# Neural-network predictions for known or invented materials

ML-r2SCAN on a learned potential's paths run on SnSc3C [Pm-3m], Sc diffusion via vacancies, path: the easiest finished: diffusion energy barrier = 1.93 eV
ML-r2SCAN on a learned potential's paths run on Zr5Nb6Ge3Pt3 [P6_3/mcm], Zr_i diffusion, path: the easiest finished: diffusion energy barrier = 0.81 eV
ML-HSE06 on a learned potential's paths run on As2O3 [P21/c], O migration by the vacancy mechanism, charge: -2, path: the easiest finished: diffusion energy barrier = 0.68 eV
ML-r2SCAN+rVV10 on a learned potential's paths run on IrTh7Rb7S15F8 [P2_1/m], F diffusion via vacancies, ion charge: -1, path: the easiest finished: diffusion energy barrier = 1.35 eV
ML-r2SCAN+rVV10 on a learned potential's paths run on In4Bi2S9 [P-3c1], In diffusion via vacancies, ion charge: 2, path: the easiest finished: diffusion energy barrier = 1.29 eV
ML-r2SCAN on a learned potential's paths run on CdS [F-43m], Cd diffusion via vacancies, ion charge: 2, path: the easiest finished: diffusion energy barrier = 0.91 eV
ML-r2SCAN on a learned potential's paths run on MnNb4Si3 [I4/mcm], Si diffusion via vacancies, path: the easiest finished: diffusion energy barrier = 1.32 eV
ML-r2SCAN on a learned potential's paths run on Zn2OSe [I-42d], O_i diffusion, path: the easiest finished: diffusion energy barrier = 0.80 eV
ML-r2SCAN on a learned potential's paths run on Ra3SiO5 [I4/mcm], Ra diffusion via vacancies, ion charge: 2, path: the easiest finished: diffusion energy barrier = 1.23 eV
ML-r2SCAN on a learned potential's paths run on ordered In0.8Ga0.2N [Cmc2_1], In_i diffusion, ion charge: 2, path: the easiest finished: diffusion energy barrier = 0.80 eV
ML-HSE06 on a learned potential's paths run on Sc2La2SiSe6O3 [C2/c], Se diffusion via vacancies, ion charge: -2, path: the easiest finished: diffusion energy barrier = 0.70 eV
ML-HSE06 on a learned potential's paths run on C11H9Cl2N3O [P-1], C_i diffusion, ion charge: 2, path: the easiest finished: diffusion energy barrier = 0.74 eV
ML-HSE06 on a learned potential's paths run on SmK3Sb2 [Ia-3], Sb diffusion via vacancies, path: the easiest finished: diffusion energy barrier = 1.22 eV
ML-r2SCAN on a learned potential's paths run on Pb7Bi2Ca9O28 [Pbca], O_i diffusion, path: the easiest finished: diffusion energy barrier = 1.25 eV
ML-r2SCAN+rVV10 on a learned potential's paths run on GaAs [F-43m], Ga_i diffusion, ion charge: 3, path: the easiest finished: diffusion energy barrier = 0.74 eV
ML-r2SCAN+rVV10 on a learned potential's paths run on NaAgCdBr4 [Imma], Ag migration by the vacancy mechanism, charge: 1, path: the easiest finished: diffusion energy barrier = 0.35 eV